Surrogate-model predictions

* Si2N2O (Cmc21), B on Si's site next to Te on N's site: ML-predicted HSE06 binding energy of the complex for Fermi level at the conduction band minimum (energy cost of separating the pair) 0.14 eV
* TiSi₂ (titanium disilicide) (Fddd), vacancy-mediated C diffusion on the Si sublattice, C54: ML-predicted r2SCAN migration barrier 1.04 eV
* monoclinic hafnium oxide (P2₁/c), Al-on-Hf substitution adjacent to a Co interstitial defect: ML-estimated HSE06 binding energy of the complex for Al_Hf⁻ + Coᵢ⁰ ⇌ (Al_Hf-Coᵢ)⁻ (energy cost of separating the pair) 0.69 eV
* zinc-blende GaAs (F-43m), C on As's site next to Ga on As's site: estimated HSE06 binding energy of the complex for C_As⁻ + Ga_As⁰ ⇌ (C_As-Ga_As)⁻ (energy cost of separating the pair) 0.24 eV